Cr2GeSb4O13 (Cc) / ML-r2SCAN+U / minimum lattice contribution to the thermal conductivity: 1.44 W m-1 K-1
In3Y9N2 (P-3m1) / ML-r2SCAN+rVV10 (remark: probably metallic, and in good metals electrons carry most of the heat) / minimum lattice contribution to the thermal conductivity: 0.693 W m-1 K-1
Mo2YSi (P-42m) / ML-r²SCAN (remark: probably metallic, and in good metals electrons carry most of the heat) / minimum lattice contribution to the thermal conductivity: 0.94 W m-1 K-1
C5H10 (P21/c) / ML-r²SCAN / minimum lattice contribution to the thermal conductivity: 1.30 W m-1 K-1
BaMg2 (P63/mmc) / ML-r²SCAN (remark: probably metallic, and in good metals electrons carry most of the heat) / minimum lattice contribution to the thermal conductivity: 0.415 W m-1 K-1
C12H11N3OS (P-1) / ML-r2SCAN+rVV10 / minimum lattice contribution to the thermal conductivity: 0.95 W m-1 K-1
AlSnPd2Ru (P4/nmm) / ML-r²SCAN (remark: probably metallic, and in good metals electrons carry most of the heat) / minimum lattice contribution to the thermal conductivity: 0.87 W m-1 K-1
Zn3RhMg2 (R-3m) / ML-r²SCAN (remark: probably metallic, and in good metals electrons carry most of the heat) / minimum lattice contribution to the thermal conductivity: 1.01 W m-1 K-1